At the ML-r²SCAN+rVV10 with HSE06 band edges level, R-3c TeO3(10-11) on P42/mnm TiO2(100), fit 2 shows a valence offset (film less substrate) of -0.78 eV.
According to ML-r²SCAN+rVV10 with HSE06 band edges, Fm-3m SrCl2(111) on Cmc21 BaZnF4(010) has a valence offset (film less substrate) of 1.77 eV.
At the ML-r²SCAN+rVV10 with HSE06 band edges level, the cubic MgS(100)/anti-K2NiF4-type Ca<sub>4</sub>P<sub>2</sub>O(001) heterointerface shows a valence offset (film less substrate) of -1.37 eV.
According to ML-r²SCAN+rVV10 with HSE06 band edges, P-3m1 Tm2O2S(01-11) on Fm-3m HfO2(111) (remark: 4f levels left out) has a valence offset (film less substrate) of 1.23 eV.
At the ML-r²SCAN+rVV10 with HSE06 band edges level, the cubic YN(100)/tetragonal PtS(101) heterointerface shows a valence offset (film less substrate) of 0.07 eV.
According to ML-r²SCAN+rVV10 with HSE06 band edges, the cubic ScPdSb(100)/tetragonal SnO<sub>2</sub>(110) heterointerface has a valence offset (film less substrate) of 3.60 eV.
At the ML-r²SCAN+rVV10 with HSE06 band edges level, the tetragonal CaO<sub>2</sub>(001)/rhombohedral Al<sub>2</sub>O<sub>3</sub>(0001) heterointerface, lattice match 3 shows a valence offset (film less substrate) of 0.58 eV.
At the ML-r²SCAN+rVV10 with HSE06 band edges level, I23 Bi12SiO20(100) on P213 RuGe(100) shows a valence offset (film less substrate) of -2.14 eV.
At the ML-r²SCAN+rVV10 with HSE06 band edges level, P63/mmc BN(0001) on P4mm BaTiO3(210) shows a valence offset (film less substrate) of 0.13 eV.
At the ML-r²SCAN+rVV10 with HSE06 band edges level, the B3 AlSb(110)/rhombohedral Al<sub>2</sub>O<sub>3</sub>(0001) heterointerface shows a valence offset (film less substrate) of 3.54 eV.
According to ML-r²SCAN+rVV10 with HSE06 band edges, the hexagonal InN(10-10)/rhombohedral KErTe<sub>2</sub>(0001) heterointerface (remark: 4f levels left out) has a valence offset (film less substrate) of -1.40 eV.
At the ML-r²SCAN+rVV10 with HSE06 band edges level, the monoclinic La<sub>2</sub>Si<sub>2</sub>O<sub>7</sub>(001)/monoclinic V<sub>2</sub>O<sub>5</sub>(001) heterointerface shows a valence offset (film less substrate) of 1.47 eV.
According to ML-r²SCAN+rVV10 with HSE06 band edges, I-42d ZnSnP2(100) on P63mc CdS(0001)A has a valence offset (film less substrate) of 1.03 eV.
According to ML-r²SCAN+rVV10 with HSE06 band edges, the anti-K2NiF4-type Ca<sub>4</sub>P<sub>2</sub>O(101)/antifluorite Na<sub>2</sub>Te(110) heterointerface has a valence offset (film less substrate) of 1.19 eV.
At the ML-r²SCAN+rVV10 with HSE06 band edges level, the orthorhombic KO(010)/cubic Na<sub>2</sub>Se(111) heterointerface shows a valence offset (film less substrate) of 0.12 eV.
At the ML-r²SCAN+rVV10 with HSE06 band edges level, the monoclinic NiWO<sub>4</sub>(120)/chalcopyrite AgGaTe<sub>2</sub>(110) heterointerface shows a valence offset (film less substrate) of -2.53 eV.
According to ML-r²SCAN+rVV10 with HSE06 band edges, the orthorhombic LaOS(201)/cubic Ar(111) heterointerface, lattice match 2 has a valence offset (film less substrate) of 6.49 eV.
At the ML-r²SCAN+rVV10 with HSE06 band edges level, the cubic ZnSe(110)/rhombohedral LaAlO<sub>3</sub>(10-14) heterointerface shows a valence offset (film less substrate) of 2.65 eV.
At the ML-r²SCAN+rVV10 with HSE06 band edges level, the cubic RbBr(100)/tetragonal CdZnTe<sub>2</sub>(100) [zincblende (110)] heterointerface shows a valence offset (film less substrate) of -2.17 eV.
At the ML-r²SCAN+rVV10 with HSE06 band edges level, the cubic GaAs(110)/rhombohedral Sr<sub>3</sub>P<sub>2</sub>O<sub>8</sub>(01-12) heterointerface shows a valence offset (film less substrate) of 3.75 eV.
According to ML-r²SCAN+rVV10 with HSE06 band edges, the tetragonal TeO<sub>2</sub>(101)/tetragonal CaO<sub>2</sub>(001) heterointerface, lattice match 2 has a valence offset (film less substrate) of -0.59 eV.
According to ML-r²SCAN+rVV10 with HSE06 band edges, the low-BaSi<sub>2</sub>O<sub>5</sub>(100)/monoclinic Ga<sub>2</sub>O<sub>3</sub>(100) heterointerface has a valence offset (film less substrate) of 0.38 eV.
At the ML-r²SCAN+rVV10 with HSE06 band edges level, the cubic ZnS(110)/tetragonal BaO<sub>2</sub>(001) heterointerface shows a valence offset (film less substrate) of -0.31 eV.
At the ML-r²SCAN+rVV10 with HSE06 band edges level, the tetragonal TeO<sub>2</sub>(101)/cubic SrTiO<sub>3</sub>(110) heterointerface shows a valence offset (film less substrate) of 0.13 eV.
According to ML-r²SCAN+rVV10 with HSE06 band edges, the cubic Sc<sub>2</sub>O<sub>3</sub>(110)/quartz-type AlAsO<sub>4</sub>(01-12) heterointerface has a valence offset (film less substrate) of 1.28 eV.
According to ML-r²SCAN+rVV10 with HSE06 band edges, the zinc-blende AgI(110)/cubic PbTiO<sub>3</sub>(100) heterointerface has a valence offset (film less substrate) of 1.07 eV.
According to ML-r²SCAN+rVV10 with HSE06 band edges, the rhombohedral Ba<sub>3</sub>W<sub>2</sub>O<sub>9</sub>(01-12)/tetragonal ZnGeP<sub>2</sub>(110) heterointerface has a valence offset (film less substrate) of -3.32 eV.
According to ML-r²SCAN+rVV10 with HSE06 band edges, the columbite-type MgNb<sub>2</sub>O<sub>6</sub>(100)/monoclinic Ta<sub>2</sub>O<sub>5</sub>(100) heterointerface has a valence offset (film less substrate) of 0.42 eV.
At the ML-r²SCAN+rVV10 with HSE06 band edges level, the orthorhombic BaPdS<sub>2</sub>(110)/cubic SrF<sub>2</sub>(110) heterointerface shows a valence offset (film less substrate) of 5.09 eV.
According to ML-r²SCAN+rVV10 with HSE06 band edges, the trigonal La<sub>2</sub>O<sub>2</sub>Se(0001)/cubic Mg<sub>2</sub>Si(111) heterointerface has a valence offset (film less substrate) of -2.26 eV.
According to ML-r²SCAN+rVV10 with HSE06 band edges, the monoclinic Bi<sub>2</sub>O<sub>3</sub>(010)/hexagonal MoSe<sub>2</sub>(0001) heterointerface has a valence offset (film less substrate) of -0.47 eV.
According to ML-r²SCAN+rVV10 with HSE06 band edges, the cubic HfO<sub>2</sub>(110)/monoclinic TiS<sub>3</sub>(001) heterointerface has a valence offset (film less substrate) of -0.30 eV.